Machine-learning estimates, not calculations

P-4m2 Ga2AsP(100) [zincblende (110)] on P63/mmc Li3As(10-10) was studied in ML-estimated r²SCAN+rVV10, where its work of separation (WoS) equals 0.71 J m⁻². AuZn (100) grown on TmOI (001) was studied in ML-estimated r²SCAN+rVV10 (remark: this method failed a lab check: work of separation), where its work of separation (WoS) equals 0.57 J m⁻². WN (10-10) grown on V2C (110) was studied in ML-estimated r²SCAN+rVV10, where its work of separation (WoS) equals 3.79 J m⁻². PtSi (100) grown on tetragonal HfO2 (101) was studied in ML-estimated r²SCAN+rVV10 (remark: this method failed a lab check: work of separation), where its work of separation (WoS) equals 1.85 J m⁻². Within ML-estimated r²SCAN+rVV10, Ir (111) grown on α-W (110) is found to have a work of separation (WoS) of 6.13 J m⁻². Pm-3n Nb3Te(111) on Pnma SrTa2O6(101) was studied in ML-estimated r²SCAN+rVV10 (remark: this method failed a lab check: work of separation), where its work of separation (WoS) equals 1.66 J m⁻². Within ML-estimated r²SCAN+rVV10, NbTe4 (100) grown on K2PtCl6 (100) (remark: this method failed a lab check: work of separation) is found to have a work of separation (WoS) of 0.2 J m⁻². Within ML-estimated r²SCAN+rVV10, R-3m MgAl2Se4(0001) on P63/mmc WSe2(0001) is found to have a work of separation (WoS) of 0.25 J m⁻². Fm-3m ScSe(100) on Fm-3m NaBr(100) was studied in ML-estimated r²SCAN+rVV10 (remark: this method failed a lab check: work of separation), where its work of separation (WoS) equals 0.21 J m⁻². R-3m NaN3(01-12) on I41/a SrWO4(001) was studied in ML-estimated r²SCAN+rVV10, where its work of separation (WoS) equals 0.5 J m⁻². Within ML-estimated r²SCAN+rVV10, ZnAl2Se4 (100) grown on NdAlO3 (01-12) is found to have a work of separation (WoS) of 0.77 J m⁻². P63/mmc V2AlC(0001) on R-3 MnTiO3(01-12) was studied in ML-estimated r²SCAN+rVV10 (remark: this method failed a lab check: work of separation), where its work of separation (WoS) equals 2.87 J m⁻². Within ML-estimated r²SCAN+rVV10, TaNi2 (110) grown on Hf2S (0001) is found to have a work of separation (WoS) of 4.36 J m⁻². Within ML-estimated r²SCAN+rVV10, P63/mmc Hf(0001) on P63/mmc Sr(0001) is found to have a work of separation (WoS) of 1.8 J m⁻². Within ML-estimated r²SCAN+rVV10, CuAu (001) grown on BaCu2S2 (100) (remark: this method failed a lab check: work of separation) is found to have a work of separation (WoS) of 2.41 J m⁻². Ti (0001) grown on ZnSb (010) was studied in ML-estimated r²SCAN+rVV10 (remark: this method failed a lab check: work of separation), where its work of separation (WoS) equals 2.43 J m⁻². Within ML-estimated r²SCAN+rVV10, LaBi (100) grown on HoHg (100) is found to have a work of separation (WoS) of 1.64 J m⁻². F-43m AlAs(110) on R-3 CaSnO3(01-12) was studied in ML-estimated r²SCAN+rVV10, where its work of separation (WoS) equals 1.64 J m⁻². Pm-3m YPd3(100) on F-43m CuBr(110) was studied in ML-estimated r²SCAN+rVV10 (remark: this method failed a lab check: work of separation), where its work of separation (WoS) equals 1.55 J m⁻². Pt6Si5 (001) grown on SrSn (111) was studied in ML-estimated r²SCAN+rVV10, where its work of separation (WoS) equals 2.05 J m⁻². Within ML-estimated r²SCAN+rVV10, ScSb (100) grown on KMgF3 (100) (remark: this method failed a lab check: work of separation) is found to have a work of separation (WoS) of 0.47 J m⁻². Within ML-estimated r²SCAN+rVV10, TlF (100) grown on HfSe3 (001) is found to have a work of separation (WoS) of 0.28 J m⁻². a Zn (0001) coating on HfC (001) was studied in ML-estimated r²SCAN+rVV10 (remark: this method has passed no lab check, and failed one on pairs that react), where its interfacial cleavage energy equals 1.84 J m⁻². Within ML-estimated r²SCAN+rVV10, Ba3SnO (100) grown on SrZnF4 (001) (remark: this method failed a lab check: work of separation) is found to have a work of separation (WoS) of 1.13 J m⁻². PdSe2 (001) grown on ZnSe (110) was studied in ML-estimated r²SCAN+rVV10, where its work of separation (WoS) equals 0.3 J m⁻². Within ML-estimated r²SCAN+rVV10, Pm-3n V3Si(110) on P6/mmm CoSn(0001) is found to have a work of separation (WoS) of 4.95 J m⁻². ZrPtGe (001) grown on Mo (110) was studied in ML-estimated r²SCAN+rVV10, where its work of separation (WoS) equals 4.1 J m⁻². Within ML-estimated r²SCAN+rVV10, YbSi2 (10-11) grown on LaZn (100) is found to have a work of separation (WoS) of 2.04 J m⁻². NdHg (110) grown on hexagonal NbN (10-11) was studied in ML-estimated r²SCAN+rVV10, where its work of separation (WoS) equals 2.72 J m⁻². HfSi2 (010) grown on PaAs (100) was studied in ML-estimated r²SCAN+rVV10, where its work of separation (WoS) equals 2.16 J m⁻². RuAl(110) on SrO(110) (rock salt structure) was studied in ML-estimated r²SCAN+rVV10 (remark: this method failed a lab check: a work of adhesion's change between two substrates), where its interfacial cleavage energy equals 1.46 J m⁻². Within ML-estimated r²SCAN+rVV10, InGaAs2 (001) [zincblende (100)] grown on Mg3P2 (100) is found to have a work of separation (WoS) of 1.03 J m⁻².